Estimates, from a fitted model

# ML-estimated ionization energy [eV]
nickel vanadium sulfide NiVS<sub>3</sub> 6.2
Br<sub>3</sub>C<sub>2</sub>GaGeH<sub>6</sub> 6.7
strontium beryllium phosphide SrBe<sub>2</sub>P<sub>2</sub> 4.2
BaMgPdSeF<sub>4</sub> 5.9
ZrS0.3Se1.7 (P-3m1) 6.3
manganese potassium silver selenide MnK<sub>2</sub>Ag<sub>4</sub>Se<sub>4</sub> 4.6
SnH<sub>5</sub>CI<sub>3</sub>As<sub>2</sub> 5.4
strontium thallium chloride Sr<sub>2</sub>TlCl<sub>7</sub> 8.5